Surrogate-model predictions

estimated r²SCAN+rVV10 gives RbSmS2(0001) [R-3m] grown on CaSe(100) [Fm-3m] a work of separation of 0.18 J/m².

estimated r²SCAN+rVV10 predicts that I4/mcm Ir3Si(001) on Fm-3m Rb2TeCl6(100) (remark: this method failed a lab check: work of separation) has a work of separation of 0.44 J/m².

estimated r²SCAN+rVV10 gives HfO2(001) [P4_2/nmc] grown on GeS(100) [Pnma] a work of separation of 0.37 J/m².

estimated r²SCAN+rVV10 predicts that Ta2GaC(0001) [P6_3/mmc] grown on TiTc(111) [Pm-3m] has a work of separation of 4.89 J/m².

estimated r²SCAN+rVV10 predicts that AcOCl(001) [P4/nmm] grown on CaBr2(010) [Pnnm] has a work of separation of 0.5 J/m².

estimated r²SCAN+rVV10 gives Pb(111) on PdSi(011) (MnP type) (remark: this method has passed no lab check, and failed one on pairs that react) a work of separation of 1.39 J/m².

estimated r²SCAN+rVV10 predicts that TmTl(100) [Pm-3m] grown on ZrN(100) [Fm-3m] has a work of separation of 2.15 J/m².

estimated r²SCAN+rVV10 predicts that Nb2Se(001) [C2/m] grown on YSi(111) [Cmcm] has a work of separation of 1.39 J/m².

estimated r²SCAN+rVV10 gives Ta2O5(100) [C2/c] grown on SiO2(10-11) [P3_221] a work of separation of 2.06 J/m².

estimated r²SCAN+rVV10 predicts that I4/mcm Ir3Si(101) on Im-3m Nb(110) has a work of separation of 5.7 J/m².

estimated r²SCAN+rVV10 predicts that Au(100) [Fm-3m] grown on Ca4Sb2O(001) [I4/mmm] (remark: this method failed a lab check: work of separation) has a work of separation of 1.47 J/m².

estimated r²SCAN+rVV10 gives Ca4Sb2O(001) [I4/mmm] grown on BaSe(100) [Fm-3m] a work of separation of 0.99 J/m².

estimated r²SCAN+rVV10 gives BaB2Se6(001) [Cmce] grown on BaZnF4(110) [Cmc2_1] a work of separation of 0.39 J/m².

estimated r²SCAN+rVV10 gives Na(100) [Im-3m] grown on Hf5Te4(110) [I4/m] a work of separation of 0.5 J/m².

estimated r²SCAN+rVV10 predicts that Ti(0001) on CoSi(110) (FeSi structure) (remark: this method has passed no lab check, and failed one on pairs that react) has a work of separation of 4.25 J/m².

estimated r²SCAN+rVV10 predicts that Ru2Si(001) [Pnma] grown on ScSb(100) [Fm-3m] has a work of separation of 2.15 J/m².